Estimates, from a fitted model

For each compound: ML-estimated smallest direct gap [eV]; ML-estimated thermal conductivity κ [W/(m K)]; ML-estimated energy gap [electron volts]; ML-estimated heat of formation [eV/atom]
K3I9Au2: 1.23 0.452 1.28 -0.73
NiMoSe4: 0.72 2.88 0.45 -0.44
ScTaS4: 1.53 3.66 1.37 -1.5
Tl6V2Cr6Se3O14: 1.53 1.45 1.19 -1.7
Ge3.85Si0.15Se9: 2.20 1.60 2.21 -0.32
GeS0.44Se0.56: 1.34 1.44 1.33 -0.32
Rb3Ta2GeS11: 2.59 0.86 2.22 -1.0
Ge2OTe: 1.18 1.76 0.91 -0.63